1. catamarcaite Cu6GeWS8, at 300 K: ML-r²SCAN C_v-weighted anharmonic phonon linewidth as % of frequency 2.38
2. AgIn5S8 (F-43m), at 300 K: ML-r2SCAN+rVV10 C_v-weighted anharmonic phonon linewidth as % of frequency 3.11
3. C5H7N5O2S (P21/c, no. 14), at 300 K: ML-r²SCAN C_v-weighted anharmonic phonon linewidth as % of frequency 5.37
4. Mg1 O6 Ti1 W1 (P42nm, no. 102), at 300 K: ML-r²SCAN C_v-weighted anharmonic phonon linewidth as % of frequency 3.88
5. Ba4 I4 Sn1 (C2/m, no. 12), at 300 K: ML-r2SCAN+rVV10 C_v-weighted anharmonic phonon linewidth as % of frequency 2.33
6. Ni1 O4 Ti1 Zn1 (Imma, no. 74), at 300 K: ML-r2SCAN+U C_v-weighted anharmonic phonon linewidth as % of frequency 3.33
7. Cu1 K2 Nb1 O4 (Fddd, no. 70), at 300 K: ML-r2SCAN+rVV10 C_v-weighted anharmonic phonon linewidth as % of frequency 6.74
8. Cu3 Nb1 Se3 Te1 (R3m, no. 160), at 300 K: ML-r²SCAN C_v-weighted anharmonic phonon linewidth as % of frequency 1.61
9. Eu1 Na1 O8 Pd3 (R-3m, no. 166), at 300 K: ML-r2SCAN+U C_v-weighted anharmonic phonon linewidth as % of frequency 0.91
10. As6 Ca6 Cd1 O4 Ra6 (I4/mmm, no. 139), at 300 K: ML-r2SCAN+rVV10 C_v-weighted anharmonic phonon linewidth as % of frequency 3.14
11. Ba2 Cd1 H6 (P-3m1, no. 164), at 300 K: ML-r²SCAN C_v-weighted anharmonic phonon linewidth as % of frequency 4.33
12. Br7 I18 Rb1 Sc1 Tl7 (C2/c, no. 15), at 300 K: ML-r2SCAN+rVV10 C_v-weighted anharmonic phonon linewidth as % of frequency 7.90
13. Ca6 N1 P3 (R-3, no. 148), at 300 K: ML-r2SCAN+rVV10 C_v-weighted anharmonic phonon linewidth as % of frequency 1.83
14. Cs2Y4Ag6GeS8 (C2/m), at 300 K: ML-r2SCAN+rVV10 C_v-weighted anharmonic phonon linewidth as % of frequency 4.55
15. Cs1 Fe1 Mo1 O5 (Cmcm, no. 63), at 300 K: ML-r²SCAN C_v-weighted anharmonic phonon linewidth as % of frequency 4.85
16. Bi3 Ni1 O8 V1 (R-3m, no. 166), at 300 K: ML-r2SCAN+U C_v-weighted anharmonic phonon linewidth as % of frequency 6.23
17. S2 Se1 Sr1 (P-421m, no. 113), at 300 K: ML-r2SCAN+rVV10 C_v-weighted anharmonic phonon linewidth as % of frequency 3.15
18. F3 I1 In1 Te1 (P1, no. 1), at 300 K: ML-r2SCAN+rVV10 C_v-weighted anharmonic phonon linewidth as % of frequency 5.28
19. HfTaO3N (Amm2), at 300 K: ML-r²SCAN C_v-weighted anharmonic phonon linewidth as % of frequency 2.10
20. BaCaMn2O6 (P63/mmc), at 300 K: ML-r2SCAN+U C_v-weighted anharmonic phonon linewidth as % of frequency 2.19
21. O9 Th2 V2 (Cmce, no. 64), at 300 K: ML-r²SCAN C_v-weighted anharmonic phonon linewidth as % of frequency 3.89
22. NiPt(CP)6 (Fm-3m), at 300 K: ML-r²SCAN C_v-weighted anharmonic phonon linewidth as % of frequency 1.46
23. Ag1 Cu1 Hg1 S4 Si1 (C2/m, no. 12), at 300 K: ML-r²SCAN C_v-weighted anharmonic phonon linewidth as % of frequency 5.99
24. Ba1 Ca2 Te3 (Immm, no. 71), at 300 K: ML-r2SCAN+rVV10 C_v-weighted anharmonic phonon linewidth as % of frequency 1.56
25. Ag1 Cd1 Co1 F6 (P42nm, no. 102), at 300 K: ML-r2SCAN+U C_v-weighted anharmonic phonon linewidth as % of frequency 6.17
26. CsRb5Te3 (Pnma), at 300 K: ML-r2SCAN+rVV10 C_v-weighted anharmonic phonon linewidth as % of frequency 5.27
27. Cr1 F5 Tl2 (Pnma, no. 62), at 300 K: ML-r2SCAN+U C_v-weighted anharmonic phonon linewidth as % of frequency 7.90
28. Ni1 O10 Sb2 Te2 (P-1, no. 2), at 300 K: ML-r2SCAN+U C_v-weighted anharmonic phonon linewidth as % of frequency 1.76
29. HgCrON (Pca21), at 300 K: ML-r²SCAN C_v-weighted anharmonic phonon linewidth as % of frequency 2.18
30. CdSnAs2 (I-42d), at 300 K: ML-r2SCAN+rVV10 C_v-weighted anharmonic phonon linewidth as % of frequency 1.43
31. F2 O1 Se1 Y2 (P63/m, no. 176), at 300 K: ML-r²SCAN C_v-weighted anharmonic phonon linewidth as % of frequency 1.86
32. Ac2 O4 Pd1 (P4/ncc, no. 130), at 300 K: ML-r²SCAN C_v-weighted anharmonic phonon linewidth as % of frequency 1.93